{"formula": "Na3La2SbTe6", "sg": "C2/m", "xc": "ML-r2SCAN+rVV10", "hole density of states mass [m_e]": 4.9}
{"formula": "Ta4Rh3Ag", "sg": "I4/mmm", "xc": "ML-r2SCAN meta-GGA", "reflectance (633 nm) [%]": 58.3}